{"compound": "Rb2HfSe3", "space_group": "P-1", "method": "ML-r2SCAN+rVV10", "effective mass of holes [mₑ]": 1.7}